Calculated results with some random noise added

{"compound": "hexagonal boron nitride", "system": "defect pair of beryllium replacing boron and silicon replacing boron", "method": "approximate hybrid DFT (HSE06)", "Eb ((Be_B-Si_B)⁰ formed from Be_B⁻ + Si_B⁺, positive = bound) [eV]": 1.23}
{"compound": "monoclinic hafnium zirconate", "space_group": "No. 7", "system": "defect pair of carbon replacing oxygen and titanium replacing hafnium, ordered arrangement of the alloy atoms", "method": "approximate hybrid DFT (HSE06)", "Eb ((C_O-Ti_Hf)²⁻ formed from C_O²⁻ + Ti_Hf⁰, positive = bound) [eV]": 1.23}